ML-DFT-r2SCAN predicts that CsAu4 (P-6m2, No. 187) has an energy of formation of -0.16 eV per atom.
an ML model of a dielectric-dependent hybrid with spin–orbit coupling gives the interface of LaSc0.25Ga0.75O3 with Ca0.5Pb0.5Hf0.5Ge0.5O3, (001) orientation, at the in-plane lattice constant of La0.5Bi0.5AlO3 (remark: this method failed a lab check) a hole barrier from the first layer into the second of -1.20 eV.
ML-r2SCAN+rVV10 predicts that melt-quenched amorphous B-C-Sc-H (38 at.% C, 11 at.% Sc and 7 at.% H, balance B, 2.296 g/cm3) (remark: a learned potential made the glass) has a formation energy of 0.01 eV/atom.
ML-DFT-r2SCAN gives ordered ThZr1.5Ti16.5C12N2 (Fm-3m, No. 225) a mean linear thermal expansion at 300 K of 6.0 ppm/K.
ML-DFT-r2SCAN predicts that La2Y6Zr6Al25 (Cmmm) has a plasma frequency of 2.50 eV.
ML-r2SCAN+rVV10 with HSE06 band edges gives the CuPd(110)–LaInO3(100) interface an electron barrier of 1.91 eV.
ML-DFT-HSE06 predicts that Ca12H10Cl3NO3S (P2_1/m, No. 11) has a predicted band gap of 3.70 eV.
ML-DFT-HSE06 predicts that C on Te's site in Li8N2Te (I41md) (remark: further charges may be stable) has a transition level above valence band (0/-1) of 1.39 eV.